# Predictions of a model fitted to DFT for materials that may not exist (not calculations)

Calculations on a LuSi/ZnS (001) Schottky junction with ML-r2SCAN yield an interfacial energy of -0.98 J/m².
Calculations on RhBi on 4H-SiC(0001) with ML-r2SCAN yield an interfacial energy of 0.87 J/m².
With ML-r2SCAN, we obtain for LaIr5 on 6H-SiC(0001) an interfacial energy of 0.10 J/m².
Calculations on Nb3Rh on AlGaAs2(001) with ML-r2SCAN yield an interfacial energy of 0.70 J/m².
With ML-r2SCAN, we obtain for an YRh/c-BN (110) Schottky junction an interfacial energy of 2.80 J/m².
With ML-r2SCAN, we obtain for a MgY/4H-SiC (0001̄) Schottky junction an interfacial energy of 0.94 J/m².
Calculations on an YGe/6H-SiC (0001̄) Schottky junction with ML-r2SCAN yield an interfacial energy of 1.84 J/m².
Calculations on a Cu₂Sb/GaP (001) Schottky junction with ML-r2SCAN yield an interfacial energy of 0.75 J/m².
With ML-r2SCAN, we obtain for a Ti₂Ga₃/SiGe (001) Schottky junction an interfacial energy of 0.82 J/m².
Calculations on Mo3Si on GaN(10-10) with ML-r2SCAN yield an interfacial energy of 2.03 J/m².
With ML-r2SCAN, we obtain for Pd2B on AlGaAs2(110) an interfacial energy of 0.51 J/m².
Calculations on MoPt2Si3 on ZnO(0001) with ML-r2SCAN yield an interfacial energy of -0.80 J/m².
Calculations on a Mo₃Ga/4H-SiC (0001) Schottky junction with ML-r2SCAN yield an interfacial energy of 2.18 J/m².
With ML-r2SCAN, we obtain for PdCoO2 on c-BN(110) an interfacial energy of -0.01 J/m².
With ML-r2SCAN, we obtain for a TaN/SiGe (110) Schottky junction an interfacial energy of -0.24 J/m².
Calculations on Ta5B6 on CdTe(110) with ML-r2SCAN yield an interfacial energy of 1.84 J/m².
With ML-r2SCAN, we obtain for a HfB₂/Si (110) Schottky junction an interfacial energy of 1.85 J/m².
Calculations on a C₄₉-TiSi₂/F-terminated diamond (001) Schottky junction with ML-r2SCAN yield an interfacial energy of -2.59 J/m².
With ML-r2SCAN, we obtain for a LaIr₂/InP (110) Schottky junction an interfacial energy of 0.00 J/m².
Calculations on a ScGe/GaN (101̄0) Schottky junction with ML-r2SCAN yield an interfacial energy of 0.40 J/m².
Calculations on a Hf₃Rh₅/β-Ga₂O₃ (010) Schottky junction with ML-r2SCAN yield an interfacial energy of 0.30 J/m².
With ML-r2SCAN, we obtain for a LaIr₂/CdSe (0001) Schottky junction an interfacial energy of -0.44 J/m².
With ML-r2SCAN, we obtain for an ErPt₃/AlP (001) Schottky junction an interfacial energy of 0.40 J/m².
Calculations on a La₅Si₃/CdS (0001̄) Schottky junction with ML-r2SCAN yield an interfacial energy of -2.52 J/m².
Calculations on a ScNi₂Ga/AlN (0001) Schottky junction with ML-r2SCAN yield an interfacial energy of 1.38 J/m².
With ML-r2SCAN, we obtain for a TiCu/O-terminated diamond (001) Schottky junction an interfacial energy of -5.84 J/m².
Calculations on a Fe₃Pt/Si (001) Schottky junction, with segregated Sb with ML-r2SCAN yield an interfacial energy of 1.31 J/m².
Calculations on an IrGa/4H-SiC (0001) Schottky junction with ML-r2SCAN yield an interfacial energy of 1.02 J/m².
With ML-r2SCAN, we obtain for an Y₃Au₂/Si (111) Schottky junction an interfacial energy of -0.26 J/m².
Calculations on a ScCu₂Ga/6H-SiC (0001̄) Schottky junction with ML-r2SCAN yield an interfacial energy of 1.17 J/m².
With ML-r2SCAN, we obtain for an YPt₂/CdZnTe₂ (110) Schottky junction an interfacial energy of 0.33 J/m².
Calculations on a Zn/ZnO (0001̄) Schottky junction with ML-r2SCAN yield an interfacial energy of 0.79 J/m².